| formula | symmetry | theory | result |
|---|---|---|---|
| Ba1 F12 Na6 | R3̄m, No. 166 | ML-HSE06 | electronic contribution to the dielectric constant 2.27 |
| Ag3 F1 O4 S1 | P4̄3m, No. 215 | ML-HSE06 | electronic contribution to the dielectric constant 3.07 |
| Ca3WO6 | P2 | ML-r2SCAN | ion-clamped dielectric constant (r²SCAN) 3.82 |
| Ba2SnTe3 | C2/c | ML-HSE06 | electronic contribution to the dielectric constant 7.65 |
| H3 O9 P3 Sc2 | Pnma, No. 62 | ML-r2SCAN | ion-clamped dielectric constant (r²SCAN) 2.73 |
| O24 Sc6 Tl7 Y3 | P1̄, No. 2 | ML-HSE06 | electronic contribution to the dielectric constant 4.83 |
| Ba4 Ni1 S5 | P4̄2m, No. 111 | ML-r²SCAN and r²SCAN+rVV10 | electronic contribution to the dielectric constant 5.30 |
| ordered MoSe₀.₅S₁.₅ | P6₃/mmc, No. 194 | ML-r2SCAN | ion-clamped dielectric constant (r²SCAN) 11.9 |
| Au1 O6 Yb3 | P1̄, No. 2 | ML-PBEsol+U | electronic contribution to the dielectric constant 5.53 |
| In3AsS3 | Cm | ML-r²SCAN and r²SCAN+rVV10 | electronic contribution to the dielectric constant 6.79 |
| Ba7 O48 Pb1 Ru16 | P3̄1m, No. 162 | ML-r2SCAN | electronic contribution to the dielectric constant 7.08 |
| Rb3Sc2Al3Mo8O32 | P-4m2 | ML-HSE06 | electronic contribution to the dielectric constant 3.06 |